Surrogate-model predictions

ML-hybrid DFT (HSE06) gives B on N's site next to interstitial Ni in h-BN (space group P63/mmc) an association energy (positive = bound) for neutral pair from neutral constituents of 2.71 eV.
ML-predicted hybrid DFT (HSE06) gives the (Al_Hf + Fe_Hf) complex in monoclinic HfO2 an association energy (positive = bound) for neutral pair from neutral constituents of 0.67 eV.
ML-hybrid DFT (HSE06) predicts that the (Cu_Zn + C_i) complex in B4 ZnO has an association energy (positive = bound) for Fermi energy at mid-gap of 0.83 eV.
ML-hybrid DFT (HSE06) predicts that the (B_In + I_O) complex in bixbyite In2O3 has an association energy (positive = bound) for (B_In-I_O)^{•} from B_In^{×} + I_O^{•} of 1.18 eV.
ML-predicted hybrid DFT (HSE06) predicts that the (Cu_C + V_Si) complex in 3C-SiC has an association energy (positive = bound) for (Cu_C-V_Si)^{•} from Cu_C^{•} + V_Si^{×} of 4.21 eV.
ML-predicted hybrid DFT (HSE06) gives Sn on Ga's site next to Sn on Zn's site in InGaZnO4 (space group P2/m) (an ordered alloy) an association energy (positive = bound) for (Sn_Ga-Sn_Zn)^{••} from Sn_Ga^{•} + Sn_Zn^{•} of -0.4 eV.
ML-estimated hybrid DFT (HSE06) predicts that the (S_O + V_Zr) complex in baddeleyite (ZrO2) has an association energy (positive = bound) for (S_O-V_Zr)^{••} from S_O^{••} + V_Zr^{×} of 6.29 eV.
estimated hybrid DFT (HSE06) predicts that the (C_Si + Zr_Si) complex in beta-Si3N4 has an association energy (positive = bound) for (C_Si-Zr_Si)^{•} from C_Si^{•} + Zr_Si^{×} of 1.03 eV.
ML-estimated hybrid DFT (HSE06) predicts that Cd on Ga's site next to interstitial Co in wurtzite GaN (space group P63mc) has an association energy (positive = bound) for neutral pair from neutral constituents of 3.48 eV.
ML-hybrid DFT (HSE06) gives the (B_Sn + Zr_Sn) complex in cassiterite (SnO2) an association energy (positive = bound) for Fermi energy at the conduction band edge of 0.27 eV.
ML-hybrid DFT (HSE06) predicts that the (In_Ti + Li_Ti) complex in rutile TiO2 has an association energy (positive = bound) for Fermi level at the host's own trapped hole's level of 0.5 eV.
ML-hybrid DFT (HSE06) predicts that the (Ag_Si + Cl_i) complex in diamond cubic Si (space group #227) has an association energy (positive = bound) for (Ag_Si-Cl_i)^{×} from Ag_Si′ + Cl_i^{•} of 1.28 eV.
ML-predicted hybrid DFT (HSE06) predicts that the (Si_Al + Si_Al) complex in θ-Al2O3 (space group #12) has an association energy (positive = bound) for (Si_Al-Si_Al)^{×} from Si_Al′ + Si_Al^{•} of 0.94 eV.
surrogate hybrid DFT (HSE06) gives the (Fe_Ga + Si_Ga) complex in monoclinic Ga2O3 an association energy (positive = bound) for Fermi energy at the conduction band edge of 0.47 eV.
surrogate hybrid DFT (HSE06) gives Ge on Zr's site next to a vacancy of O in HfZrO4 (space group Pc) (an ordered alloy) an association energy (positive = bound) for Fermi energy at the conduction band edge of 0.4 eV.
ML-hybrid DFT (HSE06) predicts that Fe on Ge's site next to interstitial Be in diamond-cubic Ge (space group Fd-3m) has an association energy (positive = bound) for Fermi energy at the conduction band edge of 0.57 eV.